Estimated by a model fitted to DFT

formula & symmetry & system & method & remark & E(+3/+2) − E_VBM [eV] \\
\hline
HfO2 & Pca21 & Ca on Hf's site next to N on O's site & ML-estimated HSE06 & shallow levels aren't counted & 1.48 \\